These calculated values have been blurred a little, so none is exact.

The approximate HSE06 hybrid DFT result for the energy of the highest-lying transition state in which the impurity atom moves of v(O)-mediated F(O) diffusion in monoclinic hafnium oxide (P21/c, monoclinic, charge state +1) is 2.60 eV.
The value we adopt for the approximate r2SCAN meta-GGA Em (3D, upper bound) of Mo(i) migration in polar orthorhombic hafnium oxide (Pca21, orthorhombic, charge state +2) (remark: If the spin changes on the way, to 2 unpaired electrons, the barrier in r2SCAN could be as low as 2.79 eV; If the spin changes on the way, to 2 unpaired electrons, the barrier in HSE06 could be as low as 2.98 eV) is 4.37 eV.
When As at film void site 1 (neighbors Ti ×3, Si ×3) in a-Ti0.62Si0.38/Si contact stack sample #2 is treated with approximate HSE06 + spin-orbit coupling, the segregation energy relative to the bulk is -1.53 eV.
At the approximate HSE06 hybrid DFT level, the 3D migration barrier for Ru(i) migration in zinc-blende gallium arsenide (F-43m, cubic, charge state 0, unpaired electrons: 2) (remark: The search reached its limit of time before it had tried every likely hop, so a lower path is likelier than usual) is about 1.27 eV.
